Estimates, from a fitted model

# ML-estimated energy gap [eV]; ML-estimated high-frequency dielectric constant; ML-estimated melting point T_m [K]
Li₇Cl₃Te₂ = 3.98 3.8 988
Na₀.₄K₀.₁GePb₁.₇₅S₄ = 2.08 7.2 1003
BaV2SO8 (Pnma) = 1.89 3.4 1296
Cd₀.₁Ca₀.₉WO₄ = 4.49 3.7 1586
Rh₀.₉₉Ru₀.₀₁CrO₃ = 1.67 8 1896
Ba₁.₇₂₄H₂.₄₄₇Cl₀.₈Br₀.₂ (P-3m1) = 3.15 3.9 1087
SnS0.04Se0.96 = 0.87 17 1035
Cs3.25Rb0.75Zr3Se14 = 1.80 5.9 1062
InCl3 = 5.10 3.2 681
LiSm₀.₈Y₀.₂Se₂ = 2.42 6.0 1604
KGdZnS₃ = 3.56 4.9 1475
Y0.08Al0.92N = 5.21 4.4 2334
BaTl₂SiSe₄ = 2.06 6.8 1105
H₄Sr₀.₉Ca₀.₁C₆Se₂ = 2.19 3.9 662
SrLaBTe₄ = 1.39 7.7 1246
CsTbMgS₁.₅O₁.₅ = 4.11 3.9 1654
RbLi₃Zn₄Sb₄ = 0.87 11 1058
FeNb₂S₀.₆O₅.₄ = 1.33 6.0 1555
AgPt2S3 = 0.92 13 1241
Sb5P0.4V0.6O10 = 2.53 4.6 1003
Sr₂GeS₂Se₂ = 2.65 5.1 1357
Ba₀.₁Sr₀.₉Si₂ = 0.72 13 1430
Rb₂PtSi₂ = 0.91 10 1167
LiZn₂AlSe₄ (I-42m) = 3.30 5.2 1405
PrNiB5O10 = 4.42 3.1 1559
Ti₀.₉₄Bi₀.₀₆O₂ = 3.14 6.1 1899
Rb0.92K0.08SnAsSe5 (P21/c) = 1.60 6.6 770
Lu₀.₃Ho₀.₇VO₄ = 3.68 4.0 2013
Zn₂.₆Ca₀.₄N₂ = 1.66 6.8 1570
Li3CrO3 = 3.04 3.7 1709
CrBi₂I₁.₇Cl₀.₃O₁₁ = 2.62 4.8 856
RbLi₀.₀₃Ag₂.₉₇Se₂ = 0.94 7.0 1049